Values estimated by a neural network for possibly hypothetical materials (not first-principles results).

- Pd3Al (Pm-3m): ML-r²SCAN average linear thermal expansivity at T = 300 K 12.8 10⁻⁶/K
- hexagonal WC (11-20) on an orthorhombic Hf3AlN (001) substrate: ML-r2SCAN+rVV10 (remark: this method failed a lab check) work of interfacial separation 4.44 J/m2
- CuGa3Sb2Se2 (P-4m2), (001)-oriented surface: ML-r²SCAN ionization potential 5.33 eV
- a-Hf0.9Ti0.1O2/GaN interface: ML-r2SCAN with hybrid band edges (remark: a learned potential made the glass; this method failed a lab check) conduction-edge offset (barrier for electrons) 1.55 eV
- high-temperature BaSiO3 (001) on tetragonal CuInSe2 (110): ML-r2SCAN+rVV10 with HSE06 band edges valence band offset E_v(BaSiO3) − E_v(CuInSe2) -2.70 eV
- CaEuBr4 (Cmcm): ML-r2SCAN+rVV10 effective mass of electrons 0.67 m_e
- La2Rh2Al (C2/c): ML-r²SCAN predicted E_g 0.00 eV
- Sr2Pt(OH)8 (P21/c), (010)-oriented surface: ML-r²SCAN ionization potential 4.88 eV
- SrCa2O3 (P-3m1), Pt-for-Ca substitution: ML-HSE (remark: further charges may be stable) (+1/0) defect level above the top of the valence band 1.65 eV
- ScSnTaO6 (P42nm), (100)-oriented surface, from the bulk band edges: ML-r²SCAN ionization potential 8.14 eV
- amorphous Fe0.62Si0.26B0.12: ML-r²SCAN (remark: a learned potential made the glass; the modulus is about 15% above a fully relaxed glass's) modulus of elasticity in tension 175 GPa
- crystalline SbNb gate on a-Al2O3: ML-r²SCAN (remark: a learned potential made the glass; this method failed a lab check) eWF 4.60 eV
- 1L WSSe (Se side down) contacted by Al (100): ML-r2SCAN+rVV10 unrelaxed W_sep 0.37 J/m2
- beta-calcium metal, V at infinite dilution: ML-r²SCAN E_sol relative to the pure solute element 1.24 eV
- Mg4Nb2O9 (P63/m), W-for-Nb substitution: ML-HSE (remark: further charges may be stable) (0/−1) defect level above the top of the valence band 4.59 eV
- CaNiZrO4 (P2): ML-r2SCAN+U heat of formation -2.93 eV/atom
- Rb4U5Ge15 (P4/mmm): ML-r²SCAN heat of formation -0.30 eV/atom
- ScFe5Co3Si4 (I-4m2): ML-r²SCAN heat of formation -0.35 eV/atom
- amorphous Ge0.31Sb0.19Te0.5: an ML model of a learned potential mass density (ρ) 5.72 g/cm3
- Sr5Pd2Au5 (C2/m): ML-r²SCAN ħω_p 3.40 eV
- Ba0.5Pb0.5HfO3/La0.5Y0.5ScO3 on BaHf0.75Ti0.25O3(001): an ML model of a dielectric-dependent hybrid+SOC (remark: this method failed a lab check) valence band offset E_v(Ba0.5Pb0.5HfO3) − E_v(La0.5Y0.5ScO3) 0.37 eV
- Al2SnS (I-42d): ML-r²SCAN low-frequency dielectric constant 14.1
- Ba2Ag4TeSe2S (P21): ML-r2SCAN+rVV10 effective hole mass 0.66 m_e
- ZnGa2Te4 (zinc gallium telluride) (I-4), Li-for-Zn substitution: ML-r2SCAN+rVV10 with HSE06 band edges (remark: further charges may be stable) (0/−1) defect level above the top of the valence band 0.04 eV
- Pt5Ag3 (Cm): ML-r²SCAN shear modulus G 58 GPa
- Mn3V6ZnCo2B7 (P-3): ML-r²SCAN ħω_p 1.95 eV
- cubic ZnTe (100) on monoclinic HfO2 (11-1): ML-r2SCAN+rVV10 with HSE06 band edges valence band offset E_v(ZnTe) − E_v(HfO2) 3.59 eV
- AlInSb2 (P-3c1), Te-for-Sb substitution: ML-r2SCAN+rVV10 with HSE06 band edges (remark: further charges may be stable) (0/−1) defect level above the top of the valence band 0.87 eV
- largely disordered Sc3Ni on amorphous ZrO2: ML-r²SCAN (remark: a learned potential made the glass; this method failed a lab check) eWF 3.53 eV
- InAlCs2 (I-42d): ML-r²SCAN average linear thermal expansivity at T = 300 K 28.0 10⁻⁶/K
- Ag2NiGeTe2Se2 (P21/c): ML-r2SCAN+rVV10 low-frequency dielectric constant 15.3
- tetragonal TaO2 (100) on an orthorhombic RuGa2 (111) substrate: ML-r2SCAN+rVV10 with HSE06 band edges (remark: this method failed a lab check) n-type SBH 0.83 eV